Surrogate-model predictions

Crystal  Space group  Case  Theory  Remark  Result
HfO2  Pca21  complex of W substituting for Hf and interstitial Ni  ML-estimated HSE06  -  pair binding energy at total charge +2 0.46 eV
4H-SiC  -  nearest-neighbor pair of a Pt atom occupying a Si site and an O atom occupying a C site  ML-HSE06  shallow levels aren't counted  ε(+1/0) − E_V 1.24 eV
monoclinic ZrO2  -  Zn on Zr's site next to a vacancy of Zr  estimated HSE06  shallow levels aren't counted  0/-1 level, VBM-referenced 1.35 eV